Neural-network predictions for materials that may not exist

## cesium sodium lead sulfide (CsNaPbS2) (space group #12)
ML-r2SCAN + spin-orbit coupling results
linear-in-k valence-band spin-splitting parameter: 0.000 eV Å

## copper magnesium fluoride (CuMgF4) (space group #140)
ML-r2SCAN + spin-orbit coupling results
linear-in-k valence-band spin-splitting parameter: 0.000 eV Å

## Sr4P2ClBr (space group #166)
ML-r2SCAN + spin-orbit coupling results
linear-in-k valence-band spin-splitting parameter: 0.000 eV Å

## Sr5In2As3ClO15 (space group P3c1)
ML-r2SCAN + spin-orbit coupling results
linear-in-k valence-band spin-splitting parameter: 0.048 eV Å

## LiBaScO3 (space group Cmcm)
ML-r2SCAN + spin-orbit coupling results
linear-in-k valence-band spin-splitting parameter: 0.000 eV Å

## barium calcium selenide (BaCa4Se5) (space group #12)
ML-r2SCAN + spin-orbit coupling results
linear-in-k valence-band spin-splitting parameter: 0.000 eV Å

## BaCa8Er2Se10O2 (space group Pmmm)
ML-r2SCAN + spin-orbit coupling results
linear-in-k valence-band spin-splitting parameter: 0.000 eV Å

## Pb2HfTcO6 (space group P21/m)
ML-r2SCAN + spin-orbit coupling results
linear-in-k valence-band spin-splitting parameter: 0.000 eV Å

## C11H15Sc5O3 (space group #2)
ML-r2SCAN + spin-orbit coupling results
linear-in-k valence-band spin-splitting parameter: 0.000 eV Å

## C6H8CuIAs2 (space group P-1)
ML-r2SCAN + spin-orbit coupling results
linear-in-k valence-band spin-splitting parameter: 0.000 eV Å

## sodium indium tin selenide (Na3In3SnSe8) (space group #166)
ML-r2SCAN + spin-orbit coupling results
linear-in-k valence-band spin-splitting parameter: 0.000 eV Å

## hafnium tin chloride (HfSnCl6) (space group #163)
ML-r2SCAN + spin-orbit coupling results
linear-in-k valence-band spin-splitting parameter: 0.000 eV Å

## barium tin oxide (BaSnO2) (space group #26)
ML-r2SCAN + spin-orbit coupling results
linear-in-k valence-band spin-splitting parameter: 0.116 eV Å

## PbS3O10 (space group #14)
ML-r2SCAN + spin-orbit coupling results
linear-in-k valence-band spin-splitting parameter: 0.000 eV Å

## Na2Ge2Se5 (space group #63)
ML-r2SCAN + spin-orbit coupling results
linear-in-k valence-band spin-splitting parameter: 0.000 eV Å

## strontium magnesium phosphide (SrMg2P2) (space group #62)
ML-r2SCAN + spin-orbit coupling results
linear-in-k valence-band spin-splitting parameter: 0.000 eV Å